## KNbO3/Sr0.5Pb0.5Sn0.75Ti0.25O3 on Ba0.5Pb0.5Hf0.25Sn0.75O3(001)
an ML model of a dielectric-dependent hybrid+SOC results
remark: this method failed a lab check
band offset CBM(Sr0.5Pb0.5Sn0.75Ti0.25O3) − CBM(KNbO3): 1.48 eV

## MgSSe (6.25% Se)–InP heterointerface, (110) orientation, at the in-plane lattice constant of Al0.375Ga0.625As
ML-HSE06+SOC results
remark: this method failed a lab check
band offset CBM(InP) − CBM(MgS0.9375Se0.0625): -0.73 eV

## a-SiO2/(Lu,Yb)Ox/a-HfO2 (Lu:Yb = 50:50 in the interlayer)
ML-DFT (r2SCAN) results
remark: a learned potential made the glass; this method failed a lab check; the HfO2 is largely crystalline
change in threshold voltage: -0.262 V

## BaO [Pmmn], (010) surface
an ML model of the study of adsorption in HSE06+D4 (starting from r2SCAN's structures) results
HSE06-D4 Ead of N: 2.13 eV

## ZnIn5Ga6SnAs13 [P-1], at 300 K
ML-r2SCAN+rVV10 results
monoisotopic lattice thermal conductivity: 14.5 W/m·K

## a-AlSiLaCaOxNy (Al:Si:La:Ca = 51:21:19:9, O:N = 83:17)
ML-r2SCAN+rVV10 results
remark: a learned potential made the glass
formation energy per atom: -2.95 eV atom⁻¹

## amorphous As25Fe66W9 alloy
ML-DFT (r2SCAN) results
remark: a learned potential made the glass
formation energy per atom: 0.06 eV atom⁻¹

## Ca3Fe2Zr2SiO12 [I41/acd], neutral O vacancy, O-rich
ML-r2SCAN+U results
formation energy: 4.78 eV

## Ti [Im-3m], dilute limit of Zn doping
ML-DFT (r2SCAN) results
heat of solution with respect to the pure elemental solute: -0.38 eV

## Bi2VTe4 [R-3m]
ML-r2SCAN+rVV10 results
estimated electronic band gap: 0.71 eV

## a-B74C8H8W10 (ρ = 2.172 g/cm³)
ML-DFT (r2SCAN) results
remark: a learned potential made the glass
zero-frequency dielectric constant: 15.8

## LaNiAuSn2 [P4/nmm]
ML-DFT (r2SCAN) results
plasma frequency: 4.60 eV

## BaSnF6 [Cmme]
ML-DFT (r2SCAN) results
enthalpy of formation: -3.34 eV atom⁻¹

## GeSiBr [P-3m1]
ML-r2SCAN+rVV10 results
electron effective mass: 0.240 m_e

## La2RhPdAs2O2 [P-4m2]
ML-hybrid DFT (HSE06) results
estimated electronic band gap: 0.00 eV

## PbTiO3/K0.5Na0.5SbO3 on SrTiO3(001)
an ML model of a dielectric-dependent hybrid+SOC results
remark: this method failed a lab check
band offset VBM(PbTiO3) − VBM(K0.5Na0.5SbO3): 1.82 eV